Approximate values: calculated results with some random noise added.

Within the approximate hybrid DFT (HSE06) approximation, the binding energy (positive if they attract) (between neutral defects) for a N–N defect pair (NO–NO) in hexagonal GeO2 takes the value about 1.75 eV.
We report the approximate hybrid DFT (HSE06) binding energy (positive if they attract) (between neutral defects) for a C–Sb defect pair (CGe–SbGe) in Ge-I as 0.00 eV.
The approximate hybrid DFT (HSE06) prediction for the binding energy (positive if they attract) (between neutral defects) of an Al–vacancy defect pair (AlHf–VO) in polar orthorhombic HfO2 (#29) is about 4.31 eV.
Question: For Al on Si's site next to Hf on Si's site in α-quartz SiO2 (P3221), what is the binding energy (positive if they attract) (between neutral defects) in approximate hybrid DFT (HSE06)? Answer: about 0.21 eV.
Approximate hybrid DFT (HSE06) binding energy (positive if they attract) (between neutral defects) for an Ag–Na defect pair (AgZn–NaZn) in sphalerite (ZnS): 0.97 eV.
The value we adopt for the approximate hybrid DFT (HSE06) binding energy (positive if they attract) (between neutral defects) of a Ge–Ge defect pair (GeAl–GeAl) in wurtzite AlN is about 1.8 eV.
